Within ML-r²SCAN+rVV10, AuSe2O5 (C2/c) (temperature: 300 K) is found to have a c-axis phonon thermal conductivity kph of 2.7 W/mK.

InKVF6 (P312) (temperature: 300 K) was studied in ML-r²SCAN+U, where its c-axis phonon thermal conductivity kph equals 1.6 W/mK.

Within ML-r²SCAN+rVV10, K2MgSiS4 (P4/nbm) (at 300 K) is found to have a c-axis phonon thermal conductivity kph of 3.1 W/mK.

Ag2CdSnTe3Se (Cm) (temperature: 300 K) was studied in ML-r²SCAN+rVV10, where its c-axis phonon thermal conductivity kph equals 0.6 W/mK.

Within ML-r²SCAN+rVV10, H8C7S2N7 (P21/c) (temperature: 300 K) is found to have a c-axis phonon thermal conductivity kph of 1.3 W/mK.

Within ML-r²SCAN, Cu2SiAlSe4 (I-42m) (temperature: 300 K) is found to have a c-axis phonon thermal conductivity kph of 4 W/mK.

V2InCuO6 (C2/m) (temperature: 300 K) was studied in ML-r²SCAN+U, where its c-axis phonon thermal conductivity kph equals 3.4 W/mK.

Within ML-r²SCAN+rVV10, SrCa4Se5 (C2/m) (at 300 K) is found to have a c-axis phonon thermal conductivity kph of 8 W/mK.

AgInOS (Cc) (temperature: 300 K) was studied in ML-r²SCAN, where its c-axis phonon thermal conductivity kph equals 0.9 W/mK.

Within ML-r²SCAN, Y2CdF8 (P21/c) (temperature: 300 K) is found to have a c-axis phonon thermal conductivity kph of 2.4 W/mK.

Within ML-r²SCAN+U, HgZnP2O7 (P-1) (temperature: 300 K) is found to have a c-axis phonon thermal conductivity kph of 1.7 W/mK.

CsYCdAs2Se6 (Cmcm) (at 300 K) was studied in ML-r²SCAN+rVV10, where its c-axis phonon thermal conductivity kph equals 0.5 W/mK.

Within ML-r²SCAN+rVV10, Cd2Si3Se7S (Cm) (temperature: 300 K) is found to have a c-axis phonon thermal conductivity kph of 1.3 W/mK.

Ba2Si4O9F2 (C2/m) (at 300 K) was studied in ML-r²SCAN, where its c-axis phonon thermal conductivity kph equals 1.5 W/mK.

AlVSbO6 (P42nm) (temperature: 300 K) was studied in ML-r²SCAN+U, where its c-axis phonon thermal conductivity kph equals 24 W/mK.

Within ML-r²SCAN+rVV10, ZnSnSb2 (I-42d) (at 300 K) is found to have a c-axis phonon thermal conductivity kph of 12 W/mK.

SrMg2Sb2S2O10 (P-1) (temperature: 300 K) was studied in ML-r²SCAN, where its c-axis phonon thermal conductivity kph equals 1.5 W/mK.

TlY2CuS4 (Cmcm) (at 300 K) was studied in ML-r²SCAN, where its c-axis phonon thermal conductivity kph equals 1.1 W/mK.

Within ML-r²SCAN, RaLa2CoS5 (I4/mcm) (temperature: 300 K) is found to have a c-axis phonon thermal conductivity kph of 1.5 W/mK.

CuSe2O5 (C2/c) (at 300 K) was studied in ML-r²SCAN+rVV10, where its c-axis phonon thermal conductivity kph equals 2.4 W/mK.

NiTi11O24 (C2/m) (temperature: 300 K) was studied in ML-r²SCAN+U, where its c-axis phonon thermal conductivity kph equals 5 W/mK.

Within ML-r²SCAN+rVV10, ordered Mg0.2Cd0.8S (R3m) (temperature: 300 K) is found to have a c-axis phonon thermal conductivity kph of 6 W/mK.

Within ML-r²SCAN+rVV10, Ag2BaGeTe4 (I-42m) (temperature: 300 K) is found to have a c-axis phonon thermal conductivity kph of 0.4 W/mK.

CaSnB2S6 (R-3) (temperature: 300 K) was studied in ML-r²SCAN, where its c-axis phonon thermal conductivity kph equals 2.0 W/mK.